A fitted model's guesses for materials that may not exist (not first-principles results).

Q: What does ML-r2SCAN+rVV10 give for a-Al0.17B0.64C0.06H0.13 (mass density 2.298 g cm⁻³) (remark: a learned potential made the glass)?
A: The formation energy is 0.11 eV/atom.

Task: estimate the ML-HSE06 with spin–orbit coupling result for the junction between GaP and In0.1875Al0.8125As0.1875P0.8125 (substrate: InP(001)) (remark: this method failed a lab check).
Answer: hole barrier from the first layer into the second 0.47 eV